SrAuAgBaSe4 in C2 / ML-hybrid DFT (HSE06) / reflectance R (hν < Eg): 0.249
InLaSr3O6 in R3 / ML-hybrid DFT (HSE06) / reflectance R (hν < Eg): 0.098
Y4N2S3 in C2/m / ML-hybrid DFT (HSE06) / reflectance R (hν < Eg): 0.160
CdBaOSe in P21 / ML-hybrid DFT (HSE06) / reflectance R (hν < Eg): 0.136
InVO2(TeO3)2 in Pm / ML-hybrid DFT (HSE06) / reflectance R (hν < Eg): 0.123
MoGaCuO5 in P21/c / ML-hybrid DFT (HSE06) / reflectance R (hν < Eg): 0.133
Ga2SeO3F2 in Pnma / ML-DFT (r2SCAN) / reflectance R (hν < Eg): 0.082
NaH5P2O8 in C2/c / ML-hybrid DFT (HSE06) / reflectance R (hν < Eg): 0.0374
MgRbF3 in C2/m / ML-r2SCAN+U and HSE06 / reflectance R (hν < Eg): 0.0297
VBa2N3 in C2/c / ML-hybrid DFT (HSE06) / reflectance R (hν < Eg): 0.176
Zn2GeTe4 in I-42m / ML-hybrid DFT (HSE06) / reflectance R (hν < Eg): 0.243
Ga2Rb3BBr8Cl4 in I-42d / ML-hybrid DFT (HSE06) / reflectance R (hν < Eg): 0.0592
BaNiP2O7 in P-1 / ML-hybrid DFT (HSE06) / reflectance R (hν < Eg): 0.0646
Ca3Y2Al2Sb5N in P1 / ML-r2SCAN and r2SCAN+rVV10 / reflectance R (hν < Eg): 0.291
Pb2CrTaO6 in Fm-3m / ML-hybrid DFT (HSE06) / reflectance R (hν < Eg): 0.177
ZnSr2P2 in Cmc21 / ML-DFT (r2SCAN) / reflectance R (hν < Eg): 0.231
Ba2OS in P4/nmm / ML-r2SCAN and r2SCAN+rVV10 / reflectance R (hν < Eg): 0.120
Sr2Y2S5 in P42/mbc / ML-hybrid DFT (HSE06) / reflectance R (hν < Eg): 0.141
Ga2Nb2Ta3La3O20 in I4mm / ML-hybrid DFT (HSE06) / reflectance R (hν < Eg): 0.128
SmPdAsO6 in P312 / ML-DFT (r2SCAN) / reflectance R (hν < Eg): 0.155
CsAu(MoO4)2 in P-1 / ML-hybrid DFT (HSE06) / reflectance R (hν < Eg): 0.085
V3O10P in P-4m2 / ML-hybrid DFT (HSE06) / reflectance R (hν < Eg): 0.123
MoNiCa2O6 in P21/c / ML-r2SCAN+U and HSE06 / reflectance R (hν < Eg): 0.141
SrZrB2O6 in R-3 / ML-hybrid DFT (HSE06) / reflectance R (hν < Eg): 0.074